These notes report only estimates from a machine-learned model of what the named methods would give, not calculations or measurements. Some random noise has been added.

Evaluating the total neutral-cluster binding energy for the S2Ga2V complex in germanium with estimated HSE06 gives 5.9 eV.
What does estimated HSE06 give for the binding energy (cost of moving the two defects far apart, all species neutral) of a pair of adjacent defects in Ge comprising substitutional Y and a single O atom replacing Ge? 3.2 eV.
Within estimated HSE06, the defect binding energy (pair and separate parts all uncharged, positive means bound) for one N atom in an interstitial position in the first coordination shell of O occupying one Ge site in SiGe, ordered as zinc blende (the real alloy is random) comes to 2.8 eV.
Result for vanadium occupying one Si site immediately neighbouring a single O atom replacing Ge in SiGe (F-43m) (remark: all defects neutral), estimated HSE06 level, pairwise binding energy: 2.4 eV.
With exchange and correlation described by estimated HSE06, the pairwise binding energy for Bi at a site normally held by Si with a single Ta interstitial as its nearest neighbour in SiGe, ordered as zinc blende (the real alloy is random) (remark: all defects neutral) is about 0.0 eV.
The short answer is that the estimated HSE06 binding energy (cost of moving the two defects far apart, all species neutral) for an interstitial Sc atom adjacent to substitutional Sr on the Si site in SiGe, ordered as zinc blende (the real alloy is random) is 2.9 eV.
The estimated HSE06 binding energy (drop in energy from two distant neutral defects to one neutral pair) for one Mn atom in place of a host Ge atom and the Zn-on-Ge substitution in adjacent positions in the germanium lattice is about 0.4 eV.
Checked the estimated HSE06 pair stabilization energy (energy saved by combining two neutral defects into a neutral complex) for substitutional Cd on the Si site in the first coordination shell of substitutional Sb in Si and got about 1.39 eV.
The table lists the estimated HSE06 neutral binding energy (referenced to the two isolated neutral defects, positive if pairing is favoured) for Ge containing the S_i defect and a single Sr atom replacing Ge as nearest neighbours as about 2.0 eV.
With exchange and correlation described by estimated HSE06, the pairing energy (isolated neutral defects minus neutral pair, positive if bound) for the B interstitial and the Bi-on-Si substitution on neighbouring sites in SiGe (F-43m) is 0.2 eV.
System: SiGe with the Mg-on-Si substitution sitting right next to an extra Cr atom between lattice sites; functional: estimated HSE06; neutral-pair binding energy (positive when the pair is more stable than its separate neutral parts): 1.58 eV.
In estimated HSE06, the neutral complex binding energy associated with a single As atom replacing Ge immediately neighbouring substitutional Cd on the Ge site in SiGe is about 1.5 eV.
The table lists the estimated HSE06 stepwise interstitial binding energy for an extra S atom between lattice sites attached to the vacancy-dopant cluster GaV in Si (Fd-3m) (remark: all defects neutral) as 5.4 eV.
The estimated HSE06 number for the neutral-pair binding energy of the 1NN complex of La occupying one Ge site with substitutional F in germanium is 3.4 eV.
System: the 1NN complex of Nb on the Si sublattice with Co at an interstitial site in SiGe, ordered as zinc blende (the real alloy is random); functional: estimated HSE06; defect-pair binding energy (all species neutral, positive for attraction): 1.7 eV.
Question: For the MgTe2V complex in silicon, what is the total complex binding energy (summed formation energies of the neutral constituents minus that of the neutral cluster) in estimated HSE06? Answer: about 7.9 eV.
What does estimated HSE06 give for the pair stabilization energy (energy saved by combining two neutral defects into a neutral complex) of the Na_i defect and interstitial Zn side by side in Si? 1.0 eV.
Within the estimated HSE06 approximation, the interstitial trapping energy (energy before capture minus energy after, neutral charge states throughout) for a complex of one vacancy and two Sn on adjoining lattice sites in germanium after capturing a single Ta interstitial takes the value about 2.6 eV.
